To the reader: each result here is what a machine-learned model estimates the named functional would give, not a calculation or measurement. Some random noise has been added.

The surrogate HSE06 number for the interstitial-to-cluster binding energy of an extra iron atom between lattice sites trapped by a dopant-vacancy complex of composition Ge2V in diamond cubic Si (No. 227) (remark: all defects neutral) is about 3.4 eV.
Our surrogate HSE06 estimate of the attachment energy (one extra neutral interstitial joining a neutral cluster, positive if bound) for one hydrogen atom in an interstitial position attached to a vacant site bordered by two Si in substitutional positions in diamond-cubic Ge is 2.15 eV.
For the binding energy (positive if they attract) (between neutral defects) of a pair made of substitutional Ni on the Si site and substitutional Hf on the Si site in zinc-blende SiGe (No. 216, alloy with ordered site occupancy), surrogate HSE06 yields 0.74 eV.
System: interstitial titanium added to a monovacancy with four Sn substituted in its first shell in α-germanium; functional: surrogate HSE06; interstitial trapping energy (energy before capture minus energy after, neutral charge states throughout): 2.0 eV.
For the Zn–Ni complex (Zn_Si–Niᵢ) in zinc-blende Si₀.₅Ge₀.₅ (F4̄3m, ordered alloy), we find the surrogate HSE06 association energy (> 0 is attractive) for neutral pair from neutral constituents to be 1.7 eV.
If you need the binding energy of the complex for neutral pair from neutral constituents (isolated defects minus complex) for a defect pair of a substitutional Cd atom and a Cr interstitial defect in α-Ge, surrogate HSE06 gives about 1.52 eV.
System: Zn on Ge's site next to interstitial vanadium in zinc-blende SiGe (F-43m, an ordered alloy); functional: surrogate HSE06; E_bind (isolated defects minus complex) for neutral defects: 1.8 eV.
The surrogate HSE06 prediction for the trapping energy (energy released when the neutral cluster binds one more neutral interstitial) of the AsV complex in diamond cubic Si (Fd-3m) with a single titanium interstitial attached is about 3.1 eV.
The surrogate HSE06 functional places the binding energy E$_{b}$ (neutral pair from neutral constituents, energy released on pairing) for interstitial Ni paired with a substitutional Ge impurity in silicon at 0.2 eV.
